Rough figures, taken from calculations and perturbed at random.

This section concerns Mg on B's site in h-BN (P63/mmc), whose (0/−1) level relative to the valence band maximum in approximate HSE06 is about 1.72 eV.
[approximate r2SCAN+rVV10 with HSE06 band edges] The ΔE_v (bottom layer relative to the top layer) for BN/LaOI bilayer (remark: this method failed a lab check: barrier for holes) is about -0.05 eV.
For C on Si's site next to interstitial O in 4H-SiC (P63mc) (remark: C_Si–O_i(+1) can rearrange into a lower defect; C_Si–O_i can rearrange into a lower defect), the metastable (+2/+1) level's depth below the conduction band minimum expected from approximate HSE06 is 3.1 eV.
Applied to substitutional Ga on the Al or In site at the In0.5Al0.5As/InP(001) heterointerface (at a coverage of 1.43 × 10¹⁴ atoms cm⁻²), approximate r2SCAN gives the partition energy E_part (in In0.5Al0.5As − in InP) as 0.00 eV.
The entry for an Au2O3(010)/GaP(110) stack records the approximate r2SCAN+rVV10 with HSE06 band edges ΔE_v (film relative to the substrate) as -1.18 eV.
For N on O's site next to Sb on Sn's site in rutile SnO2 (P42/mnm), we find the approximate HSE06 metastable (+5/+4) level's depth below the conduction band minimum to be about 2.50 eV.
We report the approximate HSE06 metastable (−1/−2) level's depth below the conduction band minimum for a Sn_In-V_In pair in bixbyite diindium trioxide (Ia-3, #206) as about 1.29 eV.
The approximate r2SCAN result for the transfer energy from bulk Ge to bulk GaAs of the hydrogen interstitial defect at the interface formed by GaAs on the (001) face of germanium (at a coverage of 1.55 × 10¹⁴ atoms cm⁻²) (remark: another sort of site lies lower) is 0.30 eV.
The approximate r2SCAN+rVV10 prediction for the interfacial work of separation of AgMg(110) on top of B-terminated VB2(0001) (aluminium diboride type) is about 2.70 J/m2.
Going by approximate r2SCAN, the relative energy of the most stable configuration found at 3.96 Å separation (q = -1, closest pair set to zero) for an O_S-Ta_W pair in tungstenite (tungsten(IV) sulfide) (P6_3/mmc, #194) should be 0.18 eV.
The approximate HSE06 number for the energy of segregation to the interface from within Si0.75Ge0.25 of B in place of Ge or Si at the interface of Si0.75Ge0.25 on Si(110) (1.19×10¹⁴ per cm²) (remark: the alloy is an ordered stand-in) is 0.05 eV.
Approximate r2SCAN+rVV10 with HSE06 band edges ΔE_v (bottom layer relative to the top layer) for HfSe2/PbI2 bilayer (remark: this method failed a lab check: barrier for holes): -0.4 eV.
The approximate HSE06 with spin–orbit coupling value of the ΔE_v (first layer relative to the second layer) for the junction between Si1−xSnx (x = 0.125) and Si1−xGex (x = 0.4375), pseudomorphic on Ge(001) is -0.1 eV.
